Estimated by a model fitted to DFT

Ta₂GaC(0001) (P6₃/mmc)/SnSe(100) (Pnma) stack / ML-r2SCAN+rVV10 (remark: this method failed a lab check: work of separation) / work of separation 2.3 J/m²
Cu₃Al(001) (Pmmn)/LaMg₃(100) (Fm3̄m) stack / ML-r2SCAN+rVV10 / work of separation 2.18 J/m²
Ta(110) on CaWO4(112) (scheelite structure) / ML-r2SCAN+rVV10 (remark: this method failed a lab check: a work of adhesion's change between two substrates) / work of separation 1.8 J/m²
YPd₃(110) (Pm3̄m)/LaCu₂(101̄0) (P6/mmm) stack / ML-r2SCAN+rVV10 / work of separation 3.44 J/m²
Cu(100) (Fm3̄m)/InF₃(011̄2) (R3̄c) stack / ML-r2SCAN+rVV10 (remark: this method failed a lab check: work of separation) / work of separation 1.04 J/m²
polar orthorhombic hafnia-type ZrO₂(110)/NiAl(110) interface / ML-r2SCAN+rVV10 (remark: this method failed a lab check: a work of adhesion's change between two substrates) / work of separation 1.65 J/m²
NdB₆(111) (Pm3̄m)/Co(0001) (P6₃/mmc) stack / ML-r2SCAN+rVV10 / work of separation 2.97 J/m²
Fm-3m Pt(100) on Pm-3m ScAl3(110) / ML-r2SCAN+rVV10 / work of separation 5.52 J/m²